Estimates, from a fitted model

ML-estimated thermal conductivity λ [W/(m K)]:
Ce4Si2Se3O7: 2.67
AgSmO2: 4.83
AsSbS4: 1.54
Zn0.9Be0.1Te: 5.3
CeAs2: 2.25
KYW1.97S0.03O8: 3.04
KCs5Se3: 0.58
Cu3NbS2.7Se1.3: 2.87
Sb3FeGaSe7: 0.78
MnPO3: 3.74
CsNiSb: 6.5
Ag3VS4: 0.82
Cd0.2Mn0.8Te: 2.02
HoSb2CdGeAs: 1.21
YFe4Sb12: 1.64
Zr5.1FeSb2Pd0.9 (P-62m): 6.6